| Formula | Space group | Theory | Imaginary part of the relative permittivity at 633 nm |
|---|---|---|---|
| SnLa3S4 | P4/mmm, no. 123 | ML-r²SCAN+rVV10 | 3 |
| LiZn2SnO4 | C2/m | ML-r²SCAN | 1 |
| InHf3V8 | P-3m1 | ML-r²SCAN | 27 |
| ScCoC2 | Amm2, no. 38 | ML-r²SCAN | 12 |
| Ru5Al2 | C2/m | ML-r²SCAN | 40 |
| MoIr2Pd | R-3m | ML-r²SCAN | 39 |
| Ca4Pd15Sn | P4/mmm, no. 123 | ML-r²SCAN | 18 |
| CaSc3Al4Ag2Sn2 | Pnma, no. 62 | ML-r²SCAN | 23 |
| Sr4RhAg | P4/mmm, no. 123 | ML-r²SCAN | 11 |
| SmCuSb2 | P4/nmm, no. 129 | ML-r²SCAN | 17 |
| La5Si3P | P63/mcm | ML-r²SCAN | 16 |
| CaScAg6 | P4/mmm, no. 123 | ML-r²SCAN | 12 |
| CaZn2Ge2 | I4/mmm, no. 139 | ML-r²SCAN | 22 |
| LaPd4Al | P4/mmm, no. 123 | ML-r²SCAN | 19 |
| Sc6PdAu5 | Cmmm | ML-r²SCAN | 5 |
| YMgCuIn | F-43m | ML-r²SCAN | 15 |